Approximate values: calculated results with some random noise added.

If you need the shift of the band offsets (In0.5Al0.5P less In0.5Ga0.5P) for the In0.5Al0.5P/In0.5Ga0.5P(001) heterojunction with an interfacial Bi_P defect (areal density 1.55 × 10¹⁴ cm⁻²), approximate DFT (r2SCAN) gives 0.0 eV.
Next is In0.0625Al0.3125Ga0.625N/GaN on GaN(10−10), where approximate HSE06+SOC puts the electron barrier from the first layer into the second at about -0.12 eV.
What does approximate hybrid DFT (HSE06) give for the metastable transition level below conduction band (+1/0) of an O vacancy paired with Zr-site Mg in monoclinic zirconium dioxide (P21/c, no. 14)? 4.2 eV.
Checked the approximate DFT (r2SCAN) transition level above valence band (-1/-2) for B on Si's site next to C on O's site in α-quartz SiO2 (P3221) and got 5.43 eV.
Approximate r2SCAN+rVV10 with HSE06 band edges electron barrier from the lower sheet into the upper for HgI2 on MoS2: about 0.33 eV.
Next is the Ta–vacancy pair moving on the Hf sublattice in monoclinic hafnia (triply negative), where approximate hybrid DFT (HSE06) puts the migration barrier (along [0 0 1]) at about 3.47 eV.
Going by approximate DFT (r2SCAN), the solute-vacancy binding energy (positive if they attract) for Pt migration by the vacancy mechanism in Nb (Im-3m, bcc, on Nb's site, paired with a vacancy of Nb) should be about 0.28 eV.
Note on S in place of As or P at the interface of In0.5Al0.5As on InP(001) (0.72×10¹⁴ per cm²): segregation energy (from the interior of InP) with approximate DFT (r2SCAN) is about -0.04 eV.
Applied to the In0.125Ga0.875As0.1875Sb0.8125/CdTe0.25S0.75 heterojunction on InAs(110) (remark: this method failed a lab check: barrier for electrons), approximate HSE06+SOC gives the electron barrier from the first layer into the second as -0.19 eV.
Method: approximate HSE06+SOC; property: hole barrier from the first layer into the second; structure: Zn0.0625Mg0.9375S0.6875Se0.3125/Zn0.125Cd0.4375Mg0.4375S on GaAs(001); value: about 0.13 eV.
For the segregation energy per defect of the Cl-doped W Σ5(310) GB (interstitial site 3), approximate r2SCAN (Ansatz, relaxing) yields about -3.57 eV.
The free energy of segregation to grain boundaries that approximate DFT (r2SCAN) assigns to tantalum containing dissolved barium at 700 kelvin is about -1.50 eV.
